Surrogate-model predictions

## θ-aluminium oxide, Sb interstitial migration, q=+3
ML-estimated DFT (r2SCAN) results
migration barrier: 1.4 eV

## rutile germanium oxide, Co interstitial migration, q=+3
ML-DFT (r2SCAN) results
migration barrier: 2.14 eV

## monoclinic zirconium oxide, Cr interstitial migration, q=0
ML-estimated DFT (r2SCAN) results
migration barrier: 2.39 eV

## zinc-blende ZnSe, diffusion of the As_Se-V_Se complex, q=-1
surrogate DFT (r2SCAN) results
migration barrier: 2.33 eV

## 3C-carborundum, diffusion of the Sn_Si-V_Si complex, q=+4
ML-predicted DFT (r2SCAN) results
migration barrier: 6.32 eV

## zinc-blende ZnTe, diffusion of the S_Te-V_Te complex, q=+1
ML-DFT (r2SCAN) results
migration barrier: 1.75 eV